About these data: all values are estimated by a machine-learned model of the named method and are neither calculated nor measured. Some random noise has been added.

For an interstitial O atom located at the Si(111)/PtGe boundary (remark: an idealized interface), we find the ML-predicted r2SCAN dopant segregation energy to be -0.4 eV.
ML-predicted r2SCAN predicts the solute segregation energy (energy with the dopant at its preferred interface site less that with it in the semiconductor) for interstitial Na at the interface between YPt2 and Si(110) (remark: an idealized interface) to be -1.2 eV.
We consider the P_Si substitutional defect at the interface that SiGe(001) forms with amorphous Hf0.7Al0.3O1.59N0.18 (remark: an idealized interface; a learned potential made the glass), for which the ML-predicted r2SCAN interfacial segregation energy is about -0.8 eV.
System: a single Te atom replacing Si placed at the Ni5Ga3-on-Si(111) interface (remark: an idealized interface); functional: ML-predicted r2SCAN; segregation energy per atom (most stable interface position minus a position inside the semiconductor): about -1.26 eV.
ML-predicted r2SCAN segregation energy per dopant atom for one B atom in an interstitial position where La2Ni3 meets Si(001) (remark: an idealized interface): -3.7 eV.
The entry for the Cr_i defect in the interfacial region of Mo3Ge/Ge(001) (remark: an idealized interface) records the ML-predicted r2SCAN segregation energy as -3.40 eV.
If ML-predicted r2SCAN is used for the Au interstitial at the amorphous Al0.6Hf0.4O1.7/SiGe(001) interface (remark: an idealized interface; a learned potential made the glass), the resulting segregation energy per dopant atom is -1.6 eV.
Estimated bulk-to-interface segregation energy for one Hf atom in an interstitial position at the junction of amorphous Hf2La2O7 and Si(001) (remark: an idealized interface; a learned potential made the glass) (ML-predicted r2SCAN): -2.62 eV.
According to ML-predicted r2SCAN, the segregation energy (final minus initial energy as the dopant leaves the semiconductor interior for the best interface site) for an extra Ag atom between lattice sites at the interface that SiGe(110) forms with CoSi (remark: an idealized interface) equals -1.86 eV.
Note that the ML-predicted r2SCAN interface segregation energy (lowest-energy interface site minus semiconductor bulk site) for Ru on Si(111) with an extra Ta atom between lattice sites at the interface (remark: an idealized interface) is -3.0 eV.
The ML-predicted r2SCAN value of the bulk-to-interface segregation energy for the H_i defect at the SiGe(110) face beneath a layer of WSi2 (MoSi2 type) (remark: an idealized interface) is -1.4 eV.
